ML estimates for real and hypothetical materials (not simulated directly).

Calculations on Cu(001) on a Sr-ended SrSnO₃(010) (orthorhombic perovskite structure) substrate with ML-r2SCAN+rVV10 with HSE06 band edges yield a Schottky barrier height for electrons of 0.47 eV.
Calculations on Li(110) on a MgO(001) (rock salt structure) substrate with ML-r2SCAN+rVV10 with HSE06 band edges yield a Schottky barrier height for electrons of 1.99 eV.
With ML-r2SCAN+rVV10 with HSE06 band edges, we obtain for CuZn(110) on a SrO(001) (rock salt structure) substrate a Schottky barrier height for electrons of 2.53 eV.
Calculations on Pt(001) on a TiO₂(100) (rutile structure) substrate with ML-r2SCAN+rVV10 with HSE06 band edges yield a Schottky barrier height for electrons of 0.59 eV.
With ML-r2SCAN+rVV10 with HSE06 band edges, we obtain for TiN(001) on a Bi₂O₃(1̄01) (bismite structure) substrate a Schottky barrier height for electrons of 0.72 eV.
With ML-r2SCAN+rVV10 with HSE06 band edges, we obtain for Sb(0001) on HfSiO4(100) (zircon structure) a Schottky barrier height for electrons of 2.67 eV.
With ML-r2SCAN+rVV10 with HSE06 band edges, we obtain for Y(0001) on an Al₂O₃(011̄2) (corundum structure) substrate a Schottky barrier height for electrons of 3.03 eV.
With ML-r2SCAN+rVV10 with HSE06 band edges, we obtain for Re(0001) on an In₂O₃(110) (bixbyite structure) substrate a Schottky barrier height for electrons of -0.33 eV.
Calculations on RuAl(110) on a CaMoO₄(112) (scheelite structure) substrate with ML-r2SCAN+rVV10 with HSE06 band edges yield a Schottky barrier height for electrons of 0.72 eV.
With ML-r2SCAN+rVV10 with HSE06 band edges, we obtain for Ag(111) on BeO(11−20) (wurtzite structure) a Schottky barrier height for electrons of 4.98 eV.
With ML-r2SCAN+rVV10 with HSE06 band edges, we obtain for Rh(111) on a MgO(110) (rock salt structure) substrate a Schottky barrier height for electrons of 3.37 eV.
Calculations on Cu(111) on a ZnAl₂O₄(001) (spinel structure) substrate with ML-r2SCAN+rVV10 with HSE06 band edges yield a Schottky barrier height for electrons of 2.64 eV.
Calculations on Bi(0001) on a Ti-ended CaTiO₃(010) (orthorhombic perovskite structure) substrate with ML-r2SCAN+rVV10 with HSE06 band edges yield a Schottky barrier height for electrons of 0.79 eV.
Calculations on Au(001) on an Al₂SiO₅(101) (andalusite structure) substrate with ML-r2SCAN+rVV10 with HSE06 band edges yield a Schottky barrier height for electrons of 3.36 eV.
With ML-r2SCAN+rVV10 with HSE06 band edges, we obtain for NiAl(110) on a TiO₂(001) (anatase structure) substrate a Schottky barrier height for electrons of 0.11 eV.
Calculations on Ir(111) on KCl(001) (rock salt structure) with ML-r2SCAN+rVV10 with HSE06 band edges yield a Schottky barrier height for electrons of 3.60 eV.
Calculations on Hf(0001) on a GeO₂(0001) (quartz structure) substrate with ML-r2SCAN+rVV10 with HSE06 band edges yield a Schottky barrier height for electrons of 0.84 eV.
With ML-r2SCAN+rVV10 with HSE06 band edges, we obtain for Bi(0001) on ZrO2(210) (polar orthorhombic hafnia structure) a Schottky barrier height for electrons of 2.22 eV.
Calculations on Pb(111) on a MgWO₄(010) (wolframite structure) substrate with ML-r2SCAN+rVV10 with HSE06 band edges yield a Schottky barrier height for electrons of 0.79 eV.
Calculations on Rh(111) on a LaGaO₃(010) (orthorhombic perovskite structure) substrate with ML-r2SCAN+rVV10 with HSE06 band edges yield a Schottky barrier height for electrons of 3.08 eV.
With ML-r2SCAN+rVV10 with HSE06 band edges, we obtain for Sb(0001) on MgGa2O4(001) (spinel structure) a Schottky barrier height for electrons of 1.91 eV.
Calculations on Sb(0001) on an InTaO₄(1̄11) (wolframite structure) substrate with ML-r2SCAN+rVV10 with HSE06 band edges yield a Schottky barrier height for electrons of 2.08 eV.
With ML-r2SCAN+rVV10 with HSE06 band edges, we obtain for In(101) on a Cu₂O(111) (cuprite structure) substrate a Schottky barrier height for electrons of 0.85 eV.
Calculations on Ta(110) on a WO₃(001) (monoclinic tungsten trioxide structure) substrate with ML-r2SCAN+rVV10 with HSE06 band edges yield a Schottky barrier height for electrons of -0.04 eV.